# ML estimates for materials that may not exist (not simulated directly)

AuFe2Mo3O12 [P-1, #2], (010) slab, from the bulk band edges by ML-r²SCAN+U → valence band maximum below the vacuum level 5.86 eV
BL CoSb2S4 by ML-r²SCAN+rVV10 (remark: this method failed a lab check) → W_sep 0.352 J m⁻²
NiCu5Zn6 [Immm, #71] by ML-r2SCAN → formation energy -0.13 eV per atom
melt-quenched amorphous hafnium aluminum oxynitride (Hf0.58Al0.42O0.682N0.739) by ML-r²SCAN+rVV10 (remark: a learned potential made the glass) → E 170 GPa
Be2Cd2Te3Se [C2, #5], Ca on the Be site, in the growth that favours it most by ML-r²SCAN+rVV10 with HSE06 band edges (remark: further charges may be stable) → defect formation energy at mid-gap 1.38 eV
Ta4WFe [I422] by ML-r2SCAN → formation energy -0.03 eV per atom
melt-quenched amorphous Y0.69P0.31Ox by ML-r²SCAN+rVV10 (remark: a learned potential made the glass) → E 93 GPa
Zr3MoN6 [Ia-3, #206], (110) slab by ML-r2SCAN → γ_surf 1.19 J m⁻²
1L InSe contacted by Tl(0001) by ML-r²SCAN+rVV10 → Wad (unrelaxed) 0.40 J m⁻²
germanium [P63/mmc, #194], isolated Ta solute atom by ML-r2SCAN → solution enthalpy referenced to the pure solute element 1.86 eV
Br-doped Au at 800 K by ML-r2SCAN → grain boundary segregation free energy -0.54 eV
BaPd2P2 [P4/mmm, #123], neutral Pd vacancy, Pd-rich by ML-r2SCAN → energy of formation 1.27 eV